Learned estimates of DFT results (not first-principles results)

When BaPtZn<sub>4</sub> (Pmma) is calculated with ML-DFT-r2SCAN, the interband ε2 (2 eV) is 12.3.